Estimated by a model fitted to DFT

Crystal	Symmetry	System	Theory	Remark	Result
beta-Ga2O3	C2/m	Ca on Ga's site next to La on Ga's site	surrogate HSE06	-	association energy (positive = bound) for (Ca_Ga-La_Ga)⁻ from Ca_Ga⁻ + La_Ga⁰ 0.04 eV
gallium nitride	-	Ca on the Ga site complexed with La on the Ga site (CaGa–LaGa)	ML-predicted HSE06	-	association energy (positive = bound) for (Ca_Ga-La_Ga)⁺ from Ca_Ga⁰ + La_Ga⁺ 0.26 eV
4H-silicon carbide	-	Te on the C site complexed with a C vacancy (TeC–VC)	ML-HSE06	-	association energy (positive = bound) for neutral defects 3.15 eV
theta-alumina	-	P on the O site complexed with a Na interstitial defect (P_O–Na_i)	ML-estimated HSE06	shallow levels aren't counted	donor level (+/0) above E_v 2.52 eV
aluminum nitride	-	As on the N site complexed with Ta on the Al site (AsN–TaAl)	ML-estimated HSE06	shallow levels aren't counted	double acceptor level (-/2-) above E_v 5.43 eV
hafnium oxide	No. 29	Hf vacancy complexed with a Be interstitial defect (V_Hf–Be_i)	estimated HSE06	shallow levels aren't counted	transition level (0/2-) above E_v 1.52 eV
gallium arsenide	-	K on the Ga site complexed with Se on the As site (KGa–SeAs)	ML-predicted HSE06	shallow levels aren't counted	donor level (+/0) above E_v 0.17 eV
silicon	-	substitutional N atom complexed with a substitutional Pd atom (NSi–PdSi)	ML-predicted HSE06	shallow levels aren't counted	donor level (+/0) above E_v 0.42 eV